# Surrogate-model predictions (not calculations)

BaCa3V12O32 [C2/m] was studied in ML-HSE06 hybrid DFT, where its predicted E_g equals 2.25 eV. Within ML-r2SCAN meta-GGA, Ti₅NbC₆ [C2/m, #12] is found to have a Drude plasma frequency of 4.69 eV. Tl₃AlS₃ [P2₁/m, #11] was studied in ML-r2SCAN meta-GGA, where its electronic contribution to the dielectric constant from r2SCAN equals 7.54. Hf₃GeSi₂O₁₂ (100) [C2/c, #15] (from the bulk band edges) was studied in ML-r2SCAN meta-GGA, where its E_vac − E_VBM equals 8.10 eV. amorphous Si37Ca28B27Al8 oxide was studied in ML-r²SCAN+rVV10 (remark: a learned potential made the glass), where its energy of formation ΔE_f equals -3.01 eV atom⁻¹. Ge₀.₇₇Ti₀.₂₃Ox glass was studied in ML-r²SCAN+rVV10 (remark: a learned potential made the glass), where its modulus of elasticity equals 49.5 GPa. A substitutional gold impurity at the cadmium site (AuCd) in CaCdSi₂O₆ [C2/c, #15] (in the growth limit that most favours this defect) was studied in ML-r²SCAN with HSE06 band edges (remark: further charges may be stable), where its formation energy for E_F in the middle of the band gap equals 1.43 eV. Within ML-r2SCAN meta-GGA, the Hf₅Si₃/Si(001) interface, with Au segregation is found to have an energy per unit interface area of 0.86 J/m2. Rb₂(OH)Br (001) [P2₁/m, #11] (from the bulk band edges) was studied in ML-HSE06 hybrid DFT, where its E_vac − E_VBM equals 5.72 eV. AgCuZnSiSeS₃ [P1, #1] was studied in ML-r2SCAN meta-GGA, where its G equals 26.1 GPa. The (001) surface of HfZnBi2 [I4/mmm] was studied in ML-GGA-PBEsol, where its work function equals 4.36 eV. La6As3Si2Se [C2/m] was studied in ML-r²SCAN+rVV10, where its predicted E_g equals 0.00 eV. Within ML-r2SCAN meta-GGA, ZrNb₈ (210) [I4/mmm, #139] is found to have a work function of 3.88 eV. The Ni_Zn + Zn_Ni antisite pair in Ni₇ZnSi₈ [P-1, #2] (charge: 0) was studied in ML-r2SCAN meta-GGA, where its antisite pair formation energy (nearby sites) equals 0.56 eV. the interface of HgCdSe (Hg fraction 0.4375) with InAlSb (In fraction 0.0625), pseudomorphic on In₀.₁₂₅Al₀.₈₇₅Sb(001) was studied in ML-HSE06 + spin-orbit coupling (remark: this method failed a lab check), where its valence band offset (Hg₀.₄₃₇₅Cd₀.₅₆₂₅Se relative to In₀.₀₆₂₅Al₀.₉₃₇₅Sb) equals -0.66 eV. Ga₂Bi₂HO [P3m1, #156] was studied in ML-HSE06+D3, where its predicted E_g equals 0.00 eV. the ZrSiS/antimonene monolayer contact was studied in ML-r²SCAN+rVV10 with HSE06 band edges (remark: this method failed a lab check), where its Φ_Bn equals 1.28 eV. AgY₅S₈ (001) [P2₁/m, #11] (from the bulk band edges) was studied in ML-r2SCAN meta-GGA, where its E_vac − E_VBM equals 5.64 eV. Zn₀.₂₂S₀.₇₈ glass was studied in ML-r²SCAN+rVV10 (remark: a learned potential made the glass), where its ρ equals 2.62 g/cm³. Within ML-r2SCAN meta-GGA, CaMg₃Si₄O₁₂ [P1, #1] is found to have a conduction-band effective mass of 0.47 mₑ. Within ML-HSE06 + spin-orbit coupling, the interface of In₀.₃₁₂₅Ga₀.₆₈₇₅As₀.₂₅Sb₀.₇₅ with InGaAs (In fraction 0.375), pseudomorphic on InAs(001) (remark: this method failed a lab check) is found to have a conduction band offset (In₀.₃₇₅Ga₀.₆₂₅As relative to In₀.₃₁₂₅Ga₀.₆₈₇₅As₀.₂₅Sb₀.₇₅) of -0.47 eV. Within ML-HSE06 hybrid DFT, ZnS2O5 [Pbcn] is found to have a predicted E_g of 5.23 eV. amorphous Al53Se47 oxide was studied in an ML model of a learned potential, where its ρ equals 3.26 g/cm³. Within ML-r2SCAN meta-GGA, MgZnInGa [Immm, #71] is found to have a ΔH_f of 0.00 eV atom⁻¹. a crystalline Zr electrode on a-HfSiO₄ was studied in ML-r2SCAN meta-GGA (remark: a learned potential made the glass), where its unrelaxed W_ad equals 3.08 J/m2. Within ML-r²SCAN+rVV10, Zn₀.₇Si₀.₁₇Ge₀.₁₃O₁.₃ glass (remark: a learned potential made the glass) is found to have a ρ of 4.72 g/cm³. CsRb(H₆TeO₆)(SO₄) [P2₁/c, #14] was studied in ML-HSE06 hybrid DFT, where its predicted E_g equals 5.53 eV. a Zn(0001) coating on CoSi(001) was studied in ML-r²SCAN+rVV10 (remark: this method failed a lab check), where its work of separation (WoS) equals 2.02 J/m2. the a-SiZrO₄/WS₂ monolayer interface was studied in ML-r²SCAN with hybrid band edges (remark: a learned potential made the glass; this method failed a lab check), where its conduction band discontinuity (SiZrO₄ relative to WS₂) equals 1.78 eV. a crystalline Ti₃Hf electrode on a-ZrO₂, with 4.5 O/nm² at the interface was studied in ML-r2SCAN meta-GGA (remark: a learned potential made the glass; this method failed a lab check), where its metal gate effective work function equals 3.50 eV. silicon-carbon-nitrogen-hydrogen glass (19 at.% Si, 18 at.% C, 15 at.% N and 48 at.% H, 1.943 g/cm3) was studied in ML-r²SCAN+rVV10 (remark: a learned potential made the glass), where its energy of formation ΔE_f equals -0.33 eV atom⁻¹. SrFeGe₂O₆ (010) [C2/c, #15] (from the bulk band edges) was studied in ML-r²SCAN+U, where its E_vac − E_VBM equals 4.89 eV.